{"compound": "titanium pyrophosphate", "space_group": "C2/c", "method": "ML-r2SCAN shifted to the HSE06 gap", "birefringence (λ = 589 nm)": 0.08}
{"compound": "Sn4BaS7", "space_group": "Pmn2_1", "method": "ML-r2SCAN+rVV10 shifted to the HSE06 gap", "birefringence (λ = 589 nm)": 0.3}
{"compound": "Ge9H16S4", "space_group": "P-1", "method": "ML-r2SCAN+rVV10 shifted to the HSE06 gap", "birefringence (λ = 589 nm)": 0.14}
{"compound": "Sc7Ge2AsI12", "space_group": "P-1", "method": "ML-r2SCAN+rVV10 shifted to the HSE06 gap", "birefringence (λ = 589 nm)": 0.6}
{"compound": "HfSm2Se5", "space_group": "Pmn2_1", "method": "ML-r2SCAN+rVV10 shifted to the HSE06 gap", "birefringence (λ = 589 nm)": 0.22}
{"compound": "NaRbCsAs", "space_group": "P-3m1", "method": "ML-r2SCAN+rVV10 shifted to the HSE06 gap", "birefringence (λ = 589 nm)": 0.3}
{"compound": "YPSe", "space_group": "Pnma", "method": "ML-r2SCAN shifted to the HSE06 gap", "birefringence (λ = 589 nm)": 0.5}
{"compound": "Ba2ClBrF2", "space_group": "Aem2", "method": "ML-r2SCAN shifted to the HSE06 gap with spin–orbit coupling", "birefringence (λ = 589 nm)": 0.017}
{"compound": "FeGaP2O8", "space_group": "P2_1/m", "method": "ML-r2SCAN+U shifted to the HSE06 gap", "birefringence (λ = 589 nm)": 0.06}
{"compound": "BiSr2HO3", "space_group": "P4/nmm", "method": "ML-r2SCAN shifted to the HSE06 gap", "birefringence (λ = 589 nm)": 0.6}
{"compound": "Ca2MnO5Sb", "space_group": "Pnn2", "method": "ML-r2SCAN+U shifted to the HSE06 gap", "birefringence (λ = 589 nm)": 0.20}
{"compound": "Sn4H8KO5", "space_group": "C2/c", "method": "ML-r2SCAN+U+rVV10 shifted to the HSE06 gap", "birefringence (λ = 589 nm)": 0.12}